* HfOSe in #198, Se self-interstitial (Se_i), in the growth limit that most favours this defect: ML-r2SCAN with HSE06 band edges (remark: further charges may be stable) formation energy with Fermi level in mid gap 4.5 eV
* Ba3Al2P4 in C2/c, Fe on Al's site, in the growth that favours it most: ML-r2SCAN with HSE06 band edges (remark: further charges may be stable) formation energy with Fermi level in mid gap 0.7 eV
* CaC2 in I4/mmm, Al on C's site, in the growth that favours it most: ML-r2SCAN with HSE06 band edges (remark: further charges may be stable) formation energy with Fermi level in mid gap 0.6 eV
* SrZrO3 in #140, Sr self-interstitial (Sr_i), in the growth limit that most favours this defect: ML-r2SCAN with HSE06 band edges (remark: further charges may be stable) formation energy with Fermi level in mid gap 2.1 eV
* SnSi2As3 in #12, missing Sn atom (VSn), in the growth limit that most favours this defect: ML-r2SCAN+rVV10 with HSE06 band edges (remark: further charges may be stable) formation energy with Fermi level in mid gap 1.6 eV
* SnS2 in #166, Bi on the Sn site (BiSn), in the growth limit that most favours this defect: ML-r2SCAN+rVV10 with HSE06 band edges (remark: further charges may be stable) formation energy with Fermi level in mid gap 1.1 eV
* Cs6Ge3Sb2Te14P3 in #2, missing P atom (VP), in the growth limit that most favours this defect: ML-r2SCAN with HSE06 band edges (remark: further charges may be stable) formation energy with Fermi level in mid gap 1.0 eV
* Sr3Zn2O5 in Ccce, Zn on Sr's site, in the growth that favours it most: ML-r2SCAN with HSE06 band edges (remark: further charges may be stable) formation energy with Fermi level in mid gap 1.3 eV
* MgTe in #216, I on the Te site (ITe): an ML model of the study of a defect (r2SCAN+rVV10, against HSE06's band edges) (remark: further charges may be stable) defect's formation energy in mid-gap, under the growth that favours it 0.0 eV
* Sc2GeTe4 in #12, F on the Te site (FTe), in the growth limit that most favours this defect: ML-r2SCAN+rVV10 with HSE06 band edges (remark: further charges may be stable) formation energy with Fermi level in mid gap 1.4 eV
* Ba3GaN3 in #15, C on the N site (CN), in the growth limit that most favours this defect: ML-r2SCAN with HSE06 band edges (remark: further charges may be stable) formation energy with Fermi level in mid gap 3.1 eV
* Y2O2Te in #139, Pt in an interstitial position (Pt_i), in the growth limit that most favours this defect: ML-r2SCAN with HSE06 band edges (remark: further charges may be stable) formation energy with Fermi level in mid gap 2.6 eV